Approximate values from a learned model for possibly hypothetical materials (not simulated directly):

When calcium pyrovanadate [Pnma] is calculated with ML-HSE06 with spin-orbit coupling where it matters, over all directions, the conduction-band effective mass is 6 m₀. When Fr3Y(AsO4)2 [P-3m1] is calculated with ML-r2SCAN, the conduction-band effective mass is 0.4 m₀. We ran ML-r²SCAN+rVV10 on Si2H6S2 [P2_1/c] and found that its conduction-band effective mass is 1.0 m₀. When MnV3(PO4)6 [P1] is calculated with ML-r²SCAN+U, the conduction-band effective mass is 5 m₀. We ran ML-r²SCAN+rVV10 on CaTcCl6 [C2/m] and found that its conduction-band effective mass is 6 m₀. We ran ML-r2SCAN on Zr2Ir2GeTe [P-4m2] and found that its conduction-band effective mass is 0.5 m₀. We ran ML-r2SCAN on Tl2PtTe3O12 [R-3m] and found that its conduction-band effective mass is 0.8 m₀. When SrCd2As2 (strontium cadmium arsenide) [P-3m1] is calculated with ML-r²SCAN+rVV10, the conduction-band effective mass is 0.08 m₀. We ran ML-r²SCAN+rVV10 on ScMgAgSe3 [P21/m] and found that its conduction-band effective mass is 0.7 m₀. When KPF6 [R-3] is calculated with ML-r2SCAN, the conduction-band effective mass is 0.6 m₀. We ran ML-r2SCAN on InCrO4I [C2/m] and found that its conduction-band effective mass is 4 m₀. We ran ML-HSE06 with spin-orbit coupling where it matters, over all directions on BiIn4Sb3O16 [C2] and found that its conduction-band effective mass is 0.23 m₀. When SbBrF2 [P21/c] is calculated with ML-r2SCAN, the conduction-band effective mass is 1.3 m₀. When Gd4O4S3 [Amm2] is calculated with ML-r2SCAN, the conduction-band effective mass is 0.5 m₀. When Ba2(CN2)F2 [P-3m1] is calculated with ML-r2SCAN, the conduction-band effective mass is 0.7 m₀. We ran ML-r²SCAN+rVV10 on SrCdSb2O4F2 [Pnc2] and found that its conduction-band effective mass is 0.8 m₀. When Pa2TiSn2BiO9 [Pnma] is calculated with ML-r²SCAN+U, the conduction-band effective mass is 4 m₀. When CsRb2TaPo4 [I-42m] is calculated with ML-r²SCAN+rVV10, the conduction-band effective mass is 0.8 m₀. When Li2La2Hf3SnO12 [P1] is calculated with ML-r2SCAN, the conduction-band effective mass is 1.0 m₀. We ran ML-HSE06 with spin-orbit coupling where it matters, over all directions on Y3CoO6 (yttrium cobalt oxide) [Ia-3] (carriers: electrons) and found that its conduction-band effective mass is 3 m₀. We ran ML-r2SCAN on CsSbO3 [R-3] and found that its conduction-band effective mass is 0.4 m₀. When FrInSe2 (francium indium selenide) [C2/c] is calculated with ML-r²SCAN+rVV10, the conduction-band effective mass is 0.25 m₀. When CaSbO3 [Ima2] is calculated with ML-r²SCAN, without spin-orbit coupling, over all directions, the conduction-band effective mass is 0.7 m₀. When SrThPbO5 [Pbcn] is calculated with ML-r2SCAN, the conduction-band effective mass is 0.6 m₀.